Surrogate-model predictions for materials that may not exist (not first-principles results)

Task: estimate the ML-r2SCAN result for rhodium germanide on top of zinc selenide (110).
Answer: interfacial energy per unit area (γ_int) 1.31 J/m^2

Q: What does ML-r2SCAN give for La5Si3 on top of cadmium selenide (0001)?
A: The interfacial energy per unit area (γ_int) is -2.15 J/m^2.

Task: estimate the ML-r2SCAN result for tungsten diboride on top of c-BN(110).
Answer: interfacial energy per unit area (γ_int) 4.21 J/m^2

Task: estimate the ML-r2SCAN result for HfGe2 on AlSb(001).
Answer: interfacial energy per unit area (γ_int) 0.66 J/m^2

Task: estimate the ML-r2SCAN result for ScPd2Ga on top of aluminum nitride (000-1).
Answer: interfacial energy per unit area (γ_int) 1.42 J/m^2

Q: What does ML-r2SCAN give for NiZn on top of c-BN(110)?
A: The interfacial energy per unit area (γ_int) is 3.70 J/m^2.

Task: estimate the ML-r2SCAN result for YNi3 on AlGaAs2(110).
Answer: interfacial energy per unit area (γ_int) -0.08 J/m^2

Q: What does ML-r2SCAN give for yttrium antimonide on top of diamond(110)?
A: The interfacial energy per unit area (γ_int) is 4.32 J/m^2.